Estimates, from a fitted model

# ML-estimated Debye temperature Θ_D [kelvins]
GdFe2IO4 (P4/mmm): 303
Dy3GaB: 255
DyScAg: 216
AlVAu2: 186
HfPPd: 291
Mg3AlS2: 427
Nb0.45Cr2.55: 521
AlCd₆Y₅: 243
Mg₃Tl₂: 175
AsNa₃O₁₅Se: 269
Cs₃EuIn₄: 121
As₂B₂Sr: 350
Ca₂PdSi₃: 384
Cd4Fe7: 295
Cd₂Ge: 231
TiZrTaN3: 598
Ir₂Si₂Ti: 325
Au₆HgK₃Mg: 142
Ga₅LuPt: 277
Ca₃H₂O₁₂Si₃Zn₂: 502
TbPdAl2: 345
Ba₀.₉₈Sr₀.₀₂GaGe: 256
TaAl₀.₇₅Ni₂Ga₀.₂₅: 280
Ca₁₀DyRh₂: 207
TaSe1.3Te0.7: 167
Na₂SnZn: 233
BaRh₂Si₂: 296
LiSb: 217
AlSr₂Tb₂: 183
Ge₃O₂₅Si₂V₆: 477
SrNi₂As₁.₅Sb₀.₅: 241
As₂Ba₂Cr₃Ge₂: 263